Task: estimate the ML-r²SCAN result for Ho6Lu6MoWO24 [P-1].
Answer: ε∞ 4.6

Task: estimate the ML-r²SCAN result for CaSnAs₂ [I-42d, tetragonal].
Answer: ε∞ 9